crystal & theory & remark & VBO (first layer relative to the second layer) [eV] \\
\hline
In0.4375Ga0.5625As0.0625P0.9375/GaAs heterojunction grown on GaAs(110) & ML-HSE06 + spin-orbit coupling & this method failed a lab check & -0.4 \\
ZnS0.0625Se0.9375/In0.1875Al0.8125P on GaAs(001) & ML-HSE06 + spin-orbit coupling & this method failed a lab check & -0.1 \\
Al0.125In0.875As/GaSb0.5As0.5 heterojunction grown on InP0.75Sb0.25(001) & ML-HSE06 + spin-orbit coupling & this method failed a lab check & -0.5 \\
Ge/Ge0.875Si0.125 heterojunction grown on GaAs(110) & ML-HSE06 + spin-orbit coupling & this method failed a lab check & 0.1 \\
Zn0.4375Hg0.5625S/InP heterojunction grown on InP(001) & ML-HSE06 + spin-orbit coupling & this method failed a lab check & -0.3 \\
AlSb0.5625As0.4375/GaSb0.75As0.25 heterojunction grown on GaAs0.1875Sb0.8125(001) & ML-HSE06 + spin-orbit coupling & this method failed a lab check & -0.6 \\
GaSb0.875As0.125/In0.25Al0.5625Ga0.1875As0.5Sb0.5 heterojunction grown on GaSb(001) & ML-HSE06 + spin-orbit coupling & this method failed a lab check & 0.4 \\
GaAs/Al0.625Ga0.375As0.375Sb0.625 heterojunction grown on In0.81Al0.19As(001) & ML-HSE06 + spin-orbit coupling & this method failed a lab check & 0.1 \\